# ML estimates for known or invented materials

Within ML-r2SCAN+rVV10, La2AgBi4 in P-4m2 is found to have an imaginary relative permittivity (2nk) at 633 nm of 10.1.

Within ML-r2SCAN+U, FrCe2Al6 in I4/mmm is found to have an imaginary relative permittivity (2nk) at 633 nm of 22.1.

Within ML-r²SCAN, orthorhombic MgY in Pmma, No. 51 is found to have an imaginary relative permittivity (2nk) at 633 nm of 18.7.

Within ML-r²SCAN, tetragonal BPd$_2$PtZn in P4/mmm, No. 123 is found to have an imaginary relative permittivity (2nk) at 633 nm of 27.5.